At the ML-r²SCAN level, Cd7SiO13B3Cl in P6_3mc, No. 186 shows an average elastic wave velocity v_m of 2.91 km s⁻¹.
According to ML-r²SCAN, Nb5Ta4Ti in P4/mmm, No. 123 has an average elastic wave velocity v_m of 2.17 km s⁻¹.
At the ML-r²SCAN level, Fe3Re4Ag3Mo2O18 in P-1 shows an average elastic wave velocity v_m of 3.01 km s⁻¹.
At the ML-r²SCAN level, Cu4CeB in P6/mmm, No. 191 shows an average elastic wave velocity v_m of 2.84 km s⁻¹.
According to ML-r²SCAN, Zr2Hf2YCsN6 in Pm, No. 6 has an average elastic wave velocity v_m of 3.81 km s⁻¹.
At the ML-r²SCAN+rVV10 level, BeGe13S2N4F10 in P21 shows an average elastic wave velocity v_m of 2.22 km s⁻¹.
According to ML-r²SCAN, Sr3AuAl in C2/m has an average elastic wave velocity v_m of 1.72 km s⁻¹.
At the ML-r²SCAN level, Ti2AcYAs2 in P-6, No. 174 shows an average elastic wave velocity v_m of 3.05 km s⁻¹.